Surrogate-model predictions

| Formula | Case | Method | Remark | Result |
|---|---|---|---|---|
| ferroelectric orthorhombic HfO2 | tantalum replacing a hafnium atom next to an extra, interstitial iron atom | surrogate HSE06 | - | binding energy for E_F pinned at the conduction band's bottom 0.02 eV |
| zinc-blende SiC | As on Si's site next to Ge on Si's site | ML-estimated HSE06 | - | charge-neutral pair binding energy -0.05 eV |
| SiO2 | +1 state of the interstitial F atom, α-quartz | ML-estimated HSE06 | - | diffusion barrier 1.54 eV |
| Si-I | nearest-neighbour pair of the Co_i defect and an interstitial Co atom | ML-predicted HSE06 | shallow levels aren't counted | +2/+1 thermodynamic level (from VBM) 0.64 eV |